Surrogate-model predictions

Within ML-r2SCAN+rVV10, P6422 TaSi2(10-11) on Im-3m W(110) is found to have a work of separation of 4.51 J/m².

Within ML-r2SCAN+rVV10, TiSb2 (101)/Co2MnSi (110) is found to have a work of separation of 2.51 J/m².

Within ML-r2SCAN+rVV10, Sb2Te3 (0001)/Ag5SbS4 (010) is found to have a work of separation of 0.27 J/m².

orthorhombic BiVO4 (010)/BaHBr (001) was studied in ML-r2SCAN+rVV10, where its work of separation equals 0.35 J/m².

P63/mcm Y5Ge3(10-10) on Im-3m Na(110) was studied in ML-r2SCAN+rVV10, where its work of separation equals 0.95 J/m².

Ru5Si3 (010)/Hf3Ge (110) was studied in ML-r2SCAN+rVV10, where its work of separation equals 5.28 J/m².

ZrIr3 (111)/Pt3Si (110) was studied in ML-r2SCAN+rVV10, where its work of separation equals 4.7 J/m².

F-43m BP(111)B on P63/mmc GaS(0001) was studied in ML-r2SCAN+rVV10, where its work of separation equals 0.24 J/m².

Within ML-r2SCAN+rVV10, Mo3Al2C (110)/ZrRh3 (110) is found to have a work of separation of 4.98 J/m².

Within ML-r2SCAN+rVV10, the Sr (111)–rutile-type GeO2 (110) interface (remark: this method failed a lab check: a work of adhesion's change between two substrates) is found to have a work of separation of 2.36 J/m².

Pb (110)/cubic SrZrO3 (110) was studied in ML-r2SCAN+rVV10 (remark: this method failed a lab check: work of separation), where its work of separation equals 0.51 J/m².

Within ML-r2SCAN+rVV10, ZrTe2 (0001)/Ti6O (0001) is found to have a work of separation of 2.03 J/m².

I4/mmm In(001) on Imm2 Cu2SnTe3(010) was studied in ML-r2SCAN+rVV10, where its work of separation equals 0.66 J/m².

CrB (111)/Si (110) was studied in ML-r2SCAN+rVV10 (remark: this method failed a lab check: work of separation), where its work of separation equals 2.98 J/m².

Within ML-r2SCAN+rVV10, CoPt (101)/CdGeAs2 (101) (remark: this method failed a lab check: work of separation) is found to have a work of separation of 1.71 J/m².

Within ML-r2SCAN+rVV10, Hf2Si (101)/WSi2 (101) is found to have a work of separation of 3.87 J/m².

TaSe3 (001)/NdMg2 (110) was studied in ML-r2SCAN+rVV10, where its work of separation equals 1.93 J/m².

ZrRh3 (111)/Na3P (0001) was studied in ML-r2SCAN+rVV10 (remark: this method failed a lab check: work of separation), where its work of separation equals 1.49 J/m².

V (110)/YGe (010) was studied in ML-r2SCAN+rVV10, where its work of separation equals 3.5 J/m².

ErSb (100)/LiO (10-12) was studied in ML-r2SCAN+rVV10 (remark: this method failed a lab check: work of separation), where its work of separation equals 2.51 J/m².

Within ML-r2SCAN+rVV10, MnAs (10-10)/Tb2O2Te (103) (remark: this method failed a lab check: work of separation) is found to have a work of separation of 0.92 J/m².

Within ML-r2SCAN+rVV10, Au (110)/Na (111) is found to have a work of separation of 1.88 J/m².

Within ML-r2SCAN+rVV10, V3Ge (100)/Ge (111) (remark: this method failed a lab check: work of separation) is found to have a work of separation of 2.87 J/m².

Ti3InN (100)/hexagonal MoTe2 (0001) was studied in ML-r2SCAN+rVV10 (remark: this method failed a lab check: work of separation), where its work of separation equals 1.08 J/m².